# Values estimated by a neural network for possibly hypothetical materials

Task: estimate the ML-HSE06 hybrid DFT result for rhombohedral K2SiTeO6(0001) surface (space group No. 146) (from the bulk band edges).
Answer: ionisation energy 4.65 eV

Task: estimate the ML-r2SCAN with HSE06's shift result for a-Si33.9Hf4.6O30.1N31.3 (remark: a learned potential made the glass; this method failed a lab check).
Answer: predicted Tauc band gap 4.21 eV

Q: What does ML-HSE06 hybrid DFT give for the (31-1) surface of Cs3RhCl6 (space group C2/m) (from the bulk band edges)?
A: The ionisation energy is 6.65 eV.

Q: What does ML-r2SCAN+rVV10 with HSE06 band edges give for the rhombohedral GeTe(11-20)/AgAlTe2(110) heterointerface?
A: The valence-band offset (film minus the substrate) is 0.68 eV.

Q: What does ML-r2SCAN meta-GGA give for tetragonal Ag7In8SnTe16(121) surface (space group No. 82)?
A: The E_surf is 0.27 J/m^2.

Task: estimate the ML-DD-RSH-CAM result for Fe(Cl) in triclinic C14H10ClN3O4 (space group No. 2) (remark: further charges may be stable).
Answer: (0/−1) thermodynamic transition level above the valence band edge 3.52 eV

Task: estimate the ML-r2SCAN meta-GGA result for amorphous yttrium scandium zirconium hafnium oxide (Y0.71Sc0.12Zr0.1Hf0.07O1.585) (remark: a learned potential made the glass).
Answer: static relative permittivity 19.5

Q: What does ML-DD-RSH-CAM give for Ti(Sc) in orthorhombic BaSc2Te4 (space group No. 62) (remark: further charges may be stable)?
A: The (+1/0) thermodynamic transition level above the valence band edge is 0.16 eV.

Q: What does ML-RPBE give for orthorhombic La2VRh(001) surface (space group No. 38)?
A: The OH adsorption energy using the revised PBE functional of Hammer, Hansen and Nørskov is -1.92 eV.

Q: What does ML-r2SCAN with HSE06 band edges give for Ca(Rb) in orthorhombic RbAs (space group No. 19) (remark: further charges may be stable)?
A: The (0/−1) thermodynamic transition level above the valence band edge is 1.32 eV.

Q: What does ML-r2SCAN meta-GGA give for Ca and Zn on each other's sites in CaZn7O8 (space group P3m1) (charge: 0)?
A: The energy cost of swapping two nearby atoms is -0.15 eV.

Task: estimate the ML-r2SCAN, quasi-harmonic to first order result for tetragonal Mg6Ni2IrPt3 (space group No. 123).
Answer: α_V/3 at room temperature (r2SCAN) 12.2 10⁻⁶/K

Q: What does ML-r2SCAN, quasi-harmonic to first order give for trigonal NaZnCu (space group No. 164)?
A: The α_V/3 at room temperature (r2SCAN) is 27.6 10⁻⁶/K.

Q: What does ML-r2SCAN meta-GGA give for CaAu2O4 (space group I41/a)?
A: The average electron effective mass is 2.59 m0.

Q: What does ML-r2SCAN+rVV10 with HSE06 band edges give for the cubic NbN(100)/Ba2ZnN2(001) interface, lattice match 2 (remark: this method failed a lab check)?
A: The Φ_Bn is 0.81 eV.

Q: What does ML-r2SCAN+rVV10 with HSE06 band edges give for monolayer ZrS2 on Cu(110) (remark: this method failed a lab check)?
A: The Φ_Bn is 0.35 eV.